{"formula": "Zn5Cd3Sb8P2", "sg": "P21/c", "case": "Sb and Zn on each other's sites, charge: 0", "xc": "ML-DFT-r2SCAN", "energy cost of swapping two nearby atoms [eV]": 1.76}
{"formula": "As₄CdGe₂Mg", "sg": "No. 82", "case": "Cd and Mg on each other's sites, charge: 0", "xc": "ML-r2SCAN+rVV10", "energy cost of swapping two nearby atoms [eV]": -0.04}
{"formula": "zinc tin selenide (Zn₂SnSe₄)", "sg": "No. 121", "case": "Se and Sn on each other's sites, charge: 0", "xc": "ML-DFT-r2SCAN", "energy cost of swapping two nearby atoms [eV]": 3.83}
{"formula": "Li₃NaOS", "sg": "No. 1", "case": "Na and Li on each other's sites, charge: 0", "xc": "ML-DFT-r2SCAN", "energy cost of swapping two nearby atoms [eV]": 0.20}
{"formula": "Ti-Al compound Ti₅Al₃", "sg": "No. 140", "case": "Al and Ti on each other's sites, charge: 0", "xc": "ML-DFT-r2SCAN", "energy cost of swapping two nearby atoms [eV]": 0.77}
{"formula": "yttrium iridium oxide (Y₃IrO₇)", "sg": "No. 2", "case": "Y and Ir on each other's sites, charge: 0", "xc": "ML-DFT-r2SCAN", "energy cost of swapping two nearby atoms [eV]": 2.28}
{"formula": "Ga-Pd compound GaPd₅", "sg": "No. 191", "case": "Ga and Pd on each other's sites, charge: 0", "xc": "ML-DFT-r2SCAN", "energy cost of swapping two nearby atoms [eV]": 0.77}
{"formula": "Nb-Ca compound NbCa₂", "sg": "No. 227", "case": "Ca and Nb on each other's sites, charge: 0", "xc": "ML-DFT-r2SCAN", "energy cost of swapping two nearby atoms [eV]": 1.34}
{"formula": "Y3H2", "sg": "P63/mmc", "case": "H and Y on each other's sites, charge: 0", "xc": "ML-r2SCAN+rVV10", "energy cost of swapping two nearby atoms [eV]": 3.59}
{"formula": "sodium germanide (Na₅Ge₃)", "sg": "No. 36", "case": "Ge and Na on each other's sites, charge: 0", "xc": "ML-DFT-r2SCAN", "energy cost of swapping two nearby atoms [eV]": 1.32}
{"formula": "Li-V-Zn-Pt compound Li₁₂VZn₃Pt₃", "sg": "No. 160", "case": "Zn and V on each other's sites, charge: 0", "xc": "ML-DFT-r2SCAN", "energy cost of swapping two nearby atoms [eV]": -0.05}
{"formula": "niobium telluride (Nb₂Te₃)", "sg": "No. 11", "case": "Nb and Te on each other's sites, charge: 0", "xc": "ML-DFT-r2SCAN", "energy cost of swapping two nearby atoms [eV]": 4.92}
{"formula": "BaCd₂SSnTe₄", "sg": "No. 15", "case": "Ba and Sn on each other's sites, charge: 0", "xc": "ML-r2SCAN+rVV10", "energy cost of swapping two nearby atoms [eV]": 2.53}
{"formula": "CoScS2", "sg": "I-42d", "case": "Sc and Co on each other's sites, charge: 0", "xc": "ML-DFT-r2SCAN", "energy cost of swapping two nearby atoms [eV]": 1.60}
{"formula": "Au-In compound AuIn₂", "sg": "No. 225", "case": "Au and In on each other's sites, charge: 0", "xc": "ML-DFT-r2SCAN", "energy cost of swapping two nearby atoms [eV]": 1.32}
{"formula": "bismuth gallium oxide (BiGaO₃)", "sg": "No. 33", "case": "Bi and Ga on each other's sites, charge: 0", "xc": "ML-DFT-r2SCAN", "energy cost of swapping two nearby atoms [eV]": 1.93}